Cr4GaCuSiS10 (space group Amm2), at 300 K by ML-r2SCAN+rVV10 -> lattice thermal conductivity 9.0 W/(m K)
ordered CaMg1.5Zn0.5 (space group #194) by ML-r2SCAN -> Poisson's ratio σ 0.236